Q: What does an ML model of a dielectric-dependent hybrid + spin-orbit coupling give for the junction between KNbO3 and PbTiO3, coherently strained to (001)-oriented SrSnO3 (remark: this method failed a lab check)?
A: The conduction band offset of PbTiO3 with respect to KNbO3 is 0.41 eV.